About these data: all values are estimated by a machine-learned model of the named method and are neither calculated nor measured. Some random noise has been added.

Estimated r2SCAN relaxed interfacial work of separation for the interface between Mo(110) and ZrO2(001) (tetragonal zirconia structure) containing B at 0.62 monolayer coverage (remark: not checked against measurements): 1.6 J/m².
Method: estimated r2SCAN; property: relaxed separation work (lower of the values for leaving the impurity on the film or on the substrate); structure: the Co(0001)/B-type pentoxide-type Ta2O5(100) interface with 0.13 ML of B (remark: not checked against measurements); value: 1.40 J/m2.
At the estimated r2SCAN level, the interfacial work of separation for the Nb(110)/TiAl-ended Ti3AlN(111) (antiperovskite structure) interface with 7.4 Mn atoms per square nanometre (remark: not checked against measurements) is 4.0 J/m2.
With exchange and correlation described by estimated r2SCAN+rVV10, the relaxed work of separation (cost per unit area of detaching the film, with the impurity on the more favourable face) for the V(110)/V-ended 211 MAX-type V2AlC(0001) junction incorporating a sheet density of 5.2e14 B atoms per cm² (remark: this method has passed no lab check, and failed one on pairs that react) is 6.0 J/m2.
In this work, the work of separation (relaxed separated slabs minus the joined interface, per unit area, with the impurity on its preferred side) for the Au(001)-on-W2B(101) (CuAl2 structure) interface carrying S at a coverage of 0.55 ML (remark: not checked against measurements) at the estimated r2SCAN level is about 0.5 J/m².
The estimated r2SCAN+rVV10 result for the work of separation (relaxed separated slabs minus the joined interface, per unit area, with the impurity on its preferred side) of the NiAl(110)-on-LiAlO2(100) (γ-LiAlO2 structure) interface carrying Si at 10.1 atoms per nm² (remark: this method failed a lab check: a work of adhesion's change between two substrates) is 0.6 J/m².
For the relaxed adhesion energy (work per area to split the interface, minimized over which surface keeps the impurity) for the Co(0001)/Al-ended 211 MAX-type Ti2AlC(0001) interface after the addition of 1.2e15 Al atoms per square centimetre (remark: this method has passed no lab check, and failed one on pairs that react), the estimated r2SCAN+rVV10 value is about 2.04 J/m2.
This section concerns Ag(111) on molybdenum disilicide-type MoSi2(001) with 1.1e15 F atoms per square centimetre trapped beneath the film (remark: not checked against measurements), whose relaxed work of adhesion in estimated r2SCAN is about 0.3 J/m2.
Our estimated r2SCAN+rVV10 estimate of the relaxed adhesion energy (work per area to split the interface, minimized over which surface keeps the impurity) for CuZn(110)/La2O3(0001) (A-type sesquioxide structure) with 4.3 B atoms per square nanometre between film and substrate (remark: this method failed a lab check: a work of adhesion's change between two substrates) is 1.2 J/m².
If estimated r2SCAN is used for the interface between Sn(100) and C40-type TaSi2(10-11) containing 3.6 Cl atoms per square nanometre (remark: not checked against measurements), the resulting work of separation after relaxation is 0.8 J/m².
We report the estimated r2SCAN+rVV10 film-substrate work of separation (including relaxation, with the impurity remaining on the surface where it is more stable) for a film of Sn(100) on C54-type TiSi2(001) with O impurities at 1.3e15 cm⁻² at the interface (remark: this method has passed no lab check, and failed one on pairs that react) as 0.3 J/m².
For the relaxed work of separation (impurity left on the energetically preferred surface) of an interface holding a sheet density of 8.0e14 F atoms per cm² between Ag(001) and W-ended tungsten carbide-type WC(0001) (remark: not checked against measurements), estimated r2SCAN yields 0.4 J/m².
If you need the impurity-modified work of separation for Ga(010) bonded to rutile-type MgF2(110) with 12.6 atoms of Ti per square nanometre in between (remark: this method failed a lab check: a work of adhesion's change between two substrates), estimated r2SCAN+rVV10 gives 0.8 J/m2.
For reference, the estimated r2SCAN+rVV10 relaxed work of separation for the Fe(110)/HfC(001) (rock salt structure) stack with Si at 0.31 monolayer coverage between the layers (remark: this method has passed no lab check, and failed one on pairs that react) is 2.6 J/m2.
In estimated r2SCAN, the impurity-modified work of separation associated with Ag(111) on Ta-ended TaN(10-11) (tungsten carbide structure) with F impurities at 2.7e14 cm⁻² between them (remark: not checked against measurements) is about 1.1 J/m2.
Within estimated r2SCAN+rVV10, the separation energy per unit area (after relaxation, impurity kept on the side that minimizes the energy) for Cd(0001) bonded to Al-ended AlB2(0001) (aluminium diboride structure) with 1.1e15 F atoms per square centimetre in between (remark: this method has passed no lab check, and failed one on pairs that react) comes to 0.6 J/m2.
